Output of a DFT surrogate for materials that may not exist (not simulated directly):

ML-r2SCAN with hybrid band edges gives a La0.8Zr0.2O1.6/GaN stack (remark: a learned potential made the glass; this method failed a lab check) a conduction band offset (CBO, La0.8Zr0.2O1.6 relative to GaN) of 1.75 eV.
ML-DFT-HSE06 predicts that a Ni_Li center in cation-ordered rock salt lithium orthoniobate (remark: further charges may be stable) has an acceptor ionization energy (0/−1) of 4.86 eV.